At the ML-r²SCAN level, orthorhombic Pr₂SiO₄Te (Pbcm) (at 300 K) shows a lattice thermal conductivity of 2.7 W/(m K).
According to ML-r2SCAN+rVV10, triclinic MnSbH₂₀C₂₈O₄ (P-1) has an estimated least direct gap of 2.7 eV.